ML-r2SCAN+rVV10 with HSE06 band edges predicts that rhodium (111)/magnesium oxide (110) has a Φ_Bn of 3.37 eV.

ML-r2SCAN+rVV10 with HSE06 band edges predicts that CuPd (110)/bixbyite-type indium oxide (110) has a Φ_Bn of 0.21 eV.